Estimates, from a fitted model

# ML-estimated total thermal conductivity [W/(cm K)]; ML-estimated hardness H [HV]; ML-estimated bulk modulus [GPa]; ML-estimated temperature of fusion [K]; ML-estimated formation enthalpy [eV/atom]
Ag3SiP7 = 0.0160 570 72 1100 -0.13
TiBe2Sb2 = 0.109 530 83 1400 -0.25
HgGa2Te4 = 0.0126 170 32.2 1000 -0.38
Rb2La3Y3MoS13 = 0.0095 280 49.9 1500 -2.0
Mg0.874Ba0.046Ga2O4 = 0.072 1300 166 1900 -2.5
ZnSnAs0.51P1.49 = 0.0386 608 68 1100 -0.29
KLiLaTaO5 = 0.0168 585 83 1700 -3.1
Cs3NbF8 = 0.0080 130 20.1 840 -3.3